# Surrogate-model predictions for real and hypothetical materials (not calculations)

Within ML-r2SCAN, Sn in Ru at 400 K is found to have a free energy of segregation to grain boundaries of -0.71 eV. Within ML-r2SCAN, the SrTi–ZrO₂ interface, interfacial oxygen 4.5 nm⁻² (remark: a learned potential made the glass) is found to have a unrelaxed work of separation of 3.59 J/m².